CaSi6N8 (Imm2)
functional: ML-r2SCAN
E<sub>f</sub>: -1.28 eV per atom

In<sub>4</sub>GaSbSeS<sub>7</sub> (P6<sub>3</sub>mc)
functional: ML-r²SCAN+rVV10
E<sub>f</sub>: -0.65 eV per atom

Fr<sub>6</sub>Ba<sub>2</sub>Na<sub>3</sub>As<sub>5</sub> (Pmma)
functional: ML-r²SCAN+rVV10
E<sub>f</sub>: -0.68 eV per atom

Ti6RhS2N3 (C2/m)
functional: ML-r2SCAN
E<sub>f</sub>: -1.57 eV per atom